Rough figures, taken from calculations and perturbed at random.

The predicted complex binding energy (isolated defects minus complex) for EF = Ev + Eg/2 for the W_Hf–C_O pair in HfZrO4 (Pc, ordered alloy) (remark: the host may rearrange around C_O(+4)), using approximate HSE06, is about 2.03 eV.
Modelling vacancy-mediated O diffusion on the C sublattice in 3C-SiC (+2 charge state) with approximate HSE06, one finds that the maximum E_saddle among steps that move the dopant is about 2.4 eV.
Using approximate r2SCAN (VASP, relaxed), we find that the electron injection barrier shift for wide model 7 of the a-Ti0.50(Si,Ge)0.50/Si0.5Ge0.5 interface with S_Ge in plane 2 (site 4, first shell of 2 Ge and 2 Si) is -0.22 eV.
Our approximate r2SCAN estimate of the ΔE relative to the closest pair (lowest found, q = 0, d = 4.81 Å) for F on O's site next to La on Zr's site in monoclinic ZrO2 (P21/c) is 0.16 eV.
For a system consisting of Si on Hf's site next to Ta on Hf's site in HfZrO4 (Pc, an ordered alloy), the approximate HSE06 complex binding energy (isolated defects minus complex) for Si_Hf^+ + Ta_Hf^+ -> (Si_Hf-Ta_Hf)^2+ is 0.01 eV.
Note on the Mg_Si–Be_Si pair in 4H-SiC: complex binding energy (isolated defects minus complex) for neutral defects with approximate HSE06 is about 1.03 eV.
The entry for the Nb_Hf–Ba_Hf pair in monoclinic HfO2 (P21/c) (remark: the host may rearrange around Ba_Hf–Nb_Hf(+1)) records the approximate HSE06 metastable donor ionization energy (0/+) as about 4.53 eV.
At the approximate r2SCAN level, the transition level ε(2-/-) measured from the VBM for the Zr_Al–Ge_Al pair in α-Al2O3 is 6.07 eV.
For the 6H SiC(0001)B/P42/nmc HfO2(101) interface, we find the approximate r2SCAN+rVV10 with HSE06 band edges barrier height for electrons going from HfO2 to SiC to be about -1.1 eV.
For the interface of ZnTe with In0.125Al0.125Ga0.75Sb, strained to Al0.75Ga0.25Sb (110), the barrier height for holes going from ZnTe to In0.125Al0.125Ga0.75Sb at the approximate HSE06 + spin-orbit coupling level of theory is -0.70 eV.
Based on approximate HSE06, the E(dopant in In0.25Ga0.75N) − E(dopant in GaN) for Be in place of Ga or In at the interface of In0.25Ga0.75N on GaN(0001) (2.85×10¹⁴ per cm²) is estimated at -0.38 eV.
What does approximate r2SCAN+rVV10 with HSE06 band edges give for the barrier height for holes going from Al2O3 to NiO of the C2/m Al2O3(100)/Fm-3m NiO(100) interface? about -1.43 eV.
For Cu on Zn's site next to a vacancy of O in wurtzite ZnO (P63mc), the approximate r2SCAN complex binding energy (isolated defects minus complex) for Cu_Zn^0 + V_O^2+ -> (Cu_Zn-V_O)^2+ is 0.46 eV.
Note on the Fddd BaAu2P4(001)/F-43m ScAuSn(110) interface: barrier height for holes going from BaAu2P4 to ScAuSn with approximate r2SCAN+rVV10 with HSE06 band edges is -0.08 eV.
The barrier height for electrons going from Al0.8125Ga0.1875As0.9375P0.0625 to In0.75Ga0.25As for the interface of Al0.8125Ga0.1875As0.9375P0.0625 with InGaAs (75% In), strained to In0.3125Al0.6875As (110), according to approximate HSE06 + spin-orbit coupling, is -0.8 eV.
Note on the V_O–V_O pair in rutile GeO2: metastable transition level ε(2+/3+) measured from the VBM with approximate r2SCAN is -0.23 eV.
